# ML estimates for known or invented materials

[ML-r2SCAN+rVV10] two-layer PdNCl slab (remark: this method failed a lab check): reversible work of separation per unit interface area = 0.275 J m-2
[ML-r2SCAN+rVV10] bilayer GeP2Se6 (remark: this method failed a lab check): reversible work of separation per unit interface area = 0.270 J m-2